Note: every value here is a machine-learned estimate of the named method's result; none was calculated or measured. Some random noise has been added.

For one oxygen atom in an interstitial position held at a complex of one vacancy and two Si on adjoining lattice sites in diamond-cubic germanium (remark: all defects neutral), the incremental interstitial binding energy expected from ML-estimated hybrid DFT (HSE06) is 3.16 eV.
According to ML-estimated hybrid DFT (HSE06), the pairing energy (energy released on pairing) for neutral defects for a chlorine–rhenium defect pair (Cl(Si)–Re(Si)) in silicon-I equals 2.0 eV.
In ML-estimated hybrid DFT (HSE06), the association energy (energy released on pairing) for neutral defects associated with a Sc-site vacancy complexed with Ni at an interstitial site (V_Sc–Ni_i) in C-type Sc2O3 is 7.67 eV.
With exchange and correlation described by ML-estimated hybrid DFT (HSE06), the binding energy (energy cost of separating the pair) for neutral pair from neutral constituents for the Pdᵢ-H_Ge associate in diamond-cubic Ge is 2.5 eV.
With the ML-estimated r2SCAN+rVV10 functional, the interfacial work of separation (both surfaces relaxed, impurity retained by the one that binds it more strongly) for the Tl(0001)/Mo₂C(110) junction incorporating fluorine at a dose of 6.7e14 cm^-2 (remark: this method has passed no lab check, and failed one on pairs that react) works out to 0.97 J/m2.
For a system consisting of the defect in diamond-cubic Ge (Fd-3m) made by adding the Zn_i defect to a vacancy with four Al on neighbouring lattice sites, the ML-estimated hybrid DFT (HSE06) capture energy (drop in energy on adding one neutral interstitial to the neutral cluster) is 2.3 eV.
In ML-estimated DFT (r2SCAN), the energy of segregation (dopant at the optimal interface site minus dopant in the semiconductor) associated with one aluminum atom in place of a host Si atom at an interface site in the YIn/Si(111) stack (remark: an idealized interface) is about -1.7 eV.
The predicted complex binding energy (neutral pair from neutral constituents, isolated defects minus complex) for Bi incorporated on the La sublattice paired with Ru incorporated on the La sublattice (Bi_La–Ru_La) in rhombohedral LaAlO3, using ML-estimated hybrid DFT (HSE06), is 0.24 eV.
Turning to a single nickel interstitial in the interfacial region of W (bcc)/SiGe(110) (remark: an idealized interface), the ML-estimated DFT (r2SCAN) interface segregation energy (referenced to the dopant inside the semiconductor, negative if the best interface site attracts it) amounts to -2.2 eV.
Entry for the S_i defect sitting between the PtGe₂ (CaCl2 type) film and the Ge(111) surface (remark: an idealized interface): ML-estimated DFT (r2SCAN) interface segregation energy (lowest-energy interface site minus semiconductor bulk site) = about -1.49 eV.
For the E_bind (energy cost of separating the pair) for neutral defects for a niobium–tungsten defect pair (Nb_{Ge}–W_{Si}) in zincblende Si₀.₅Ge₀.₅ (an ordered alloy), the ML-estimated hybrid DFT (HSE06) value is 1.9 eV.
Estimated relaxed interfacial work of separation for the Ga(010)/Sr-terminated SrVO₃(001) junction incorporating 12.3 atoms of nitrogen per square nanometre (remark: not checked against measurements) (ML-estimated DFT (r2SCAN)): about 0.0 J/m2.
The interface segregation energy that ML-estimated DFT (r2SCAN) assigns to an interface between Ni₃Sn₄ (relaxed from COD 2106093) and Si(111) containing tin occupying one Si site (remark: an idealized interface) is -0.4 eV.
